crystal  space group  method  WF [eV]
TiMo3(001) surface  C2/m, no. 12  ML-r2SCAN  3.73